# Properties predicted by machine learning (not first-principles results)

According to ML-r2SCAN+rVV10, amorphous tantalum boron oxide (Ta0.52B0.48O2.02) (remark: a learned potential made the glass) has a Young's modulus of 69 GPa.
According to ML-r2SCAN, ScMn4Al2Ru2C4 (P41) (remark: without LO-TO splitting) has a highest Γ-point phonon frequency of 780 cm^-1.
According to ML-PBEsol, hexagonal SeInS2 (P63/mcm, #193) has a bulk modulus K of 35.1 GPa.
According to ML-r2SCAN, the (011) surface of Cu2Ru2O5 (Pna21) has a surface energy of 1.16 J/m^2.
According to ML-r2SCAN, rhombohedral Mg3Sc2Zn24InAg6 (R3m, #160) has a bulk modulus K of 90 GPa.
According to ML-r2SCAN+rVV10, Ag2LaMnSe5 (Cmc21) has an estimated band gap of 0.00 eV.
According to an ML model of a learned potential, amorphous As30Fe8Se32Te30 has a density of 4.79 g/cc.
At the ML-r2SCAN+rVV10 level, orthorhombic BaAu2PdSe4 (C2221, #20) shows an effective mass of electrons of 0.55 m_0.